At the ML-DFT-r2SCAN level, Cu3As16Pd12RhO8 (P4/mmm) shows a density of states at the Fermi energy of 0.287 per eV per atom.

At the ML-DFT-r2SCAN level, Sc6Ga3Cu6W5 (P63/mmc) shows a VLT (10 nm film) of 21.2 %.

According to ML-DFT-HSE06, Sc2SnTe (Cmm2) has a predicted band gap in the presence of spin-orbit coupling of 0.00 eV.

At the ML-DFT-r2SCAN level, Ba8Au2In3 (Cmmm) shows an atomisation energy per atom of 2.83 eV/atom.